Machine-learning estimates, not calculations

- Nb3S4(10-10)/WTe2(001) interface: ML-r2SCAN+rVV10 work of separation 1.04 J/m²
- YPt3(110)/ScRh3(100) interface: ML-r2SCAN+rVV10 work of separation 4.4 J/m²